Machine-learning estimates, not calculations

| Formula | Theory | Remark | Work of separation [J/m²] |
|---|---|---|---|
| Sm2O2S(0001) with a LaMg3(111) overlayer | ML-predicted r²SCAN+rVV10 | this method failed a lab check: work of separation | 1.57 |
| LaCu2(10-11) with a NbB2(11-20) overlayer | ML-predicted r²SCAN+rVV10 | - | 3.17 |
| aluminium diboride-type YB2(10−11)–CuZn(110) interface | ML-predicted r²SCAN+rVV10 | this method has passed no lab check, and failed one on pairs that react | 2.59 |
| LaFeO3(100) with a TiRe(110) overlayer | ML-predicted r²SCAN+rVV10 | this method failed a lab check: work of separation | 2.92 |
| CuAlSe2(101) with a Cu(110) overlayer | ML-predicted r²SCAN+rVV10 | this method failed a lab check: work of separation | 1.54 |
| Ni2In3(10-10) with an Y4C5(010) overlayer | ML-predicted r²SCAN+rVV10 | - | 2.14 |
| AlInAs2(112) [zincblende (110)] with a MoP(10-10) overlayer | ML-predicted r²SCAN+rVV10 | this method failed a lab check: work of separation | 1.16 |
| Na(111) with a Pd(111) overlayer | ML-predicted r²SCAN+rVV10 | - | 1.96 |